All results below come from a machine-learned surrogate that estimates what the named method would give; none is a calculation or measurement. Some random noise has been added.

Turning to CaF2(111) (fluorite structure) covered first with 3.4e14 Cl atoms per square centimetre and then with Pt3Sn(111) (remark: this method failed a lab check: a work of adhesion's change between two substrates), the estimated r2SCAN+rVV10 relaxed separation work amounts to 0.2 J/m².
If you need the neutral complex binding energy for the first-neighbour pair formed by Au occupying one Si site and an empty Si lattice site in 3C-SiC, estimated HSE06 gives 1.07 eV.
In this work, the relaxed work of separation (impurity left on the energetically preferred surface) for the Au(001)/CrB-type TaB(101) interface with 1.1e15 atoms/cm² of S (remark: this method has passed no lab check, and failed one on pairs that react) at the estimated r2SCAN+rVV10 level is 0.6 J/m2.
Result for a layer of Ce(111) on a substrate of C54-type TiSi2(111) with C impurities at 4.5e14 cm⁻² sandwiched between them (remark: this method has passed no lab check, and failed one on pairs that react), estimated r2SCAN+rVV10 level, work of separation (relaxed separated slabs minus the joined interface, per unit area, with the impurity on its preferred side): 2.27 J/m2.
For the Mn-on-Ge substitution paired with Ta substituting for Si at nearest-neighbour distance in SiGe, ordered as zinc blende (the real alloy is random), the pair stabilization energy (energy saved by combining two neutral defects into a neutral complex) at the estimated HSE06 level of theory is about 2.63 eV.
According to estimated HSE06, the pair binding energy for Li at a site normally held by Si in the first coordination shell of a single W interstitial in SiGe (F-43m) (remark: all defects neutral) equals about 2.1 eV.
Estimated r2SCAN | Bi(0001) on baddeleyite-type ZrO2(001) with 1.0e15 B atoms per square centimetre trapped beneath the film (remark: not checked against measurements) | relaxed separation energy per unit area | 0.0 J/m2
